Surrogate-model predictions

{"formula": "monoclinic zirconium(IV) oxide", "sg": "No. 14", "case": "fluorine-sodium pair (F_i–Na_i)", "xc": "surrogate HSE06", "E_b (neutral pair from neutral constituents, positive means attraction) [eV]": 4.45}